Estimated by a model fitted to DFT

## α-quartz SiO2, nearest-neighbour pair of Cu occupying one Si site and Ge on the Si sublattice
ML-predicted HSE06 results
remark: shallow levels aren't counted
ε(-1/-2) measured down from the conduction band edge: 4.29 eV